ML estimates (not calculations):

ML-DFT-PBEsol run on Sc5MnB2P4Rh9 [Cmcm], (130) surface finished: vacuum work function = 4.15 eV
ML-DFT (r2SCAN) run on URuSi [Pnma], (101) surface finished: vacuum work function = 2.95 eV
ML-r²SCAN+rVV10 run on RbAg6Te2 [P4/mmm], (111) surface finished: vacuum work function = 3.97 eV
ML-DFT (r2SCAN) run on AlW2V6 [C2/m, no. 12], (20-1) surface plane finished: vacuum work function = 4.17 eV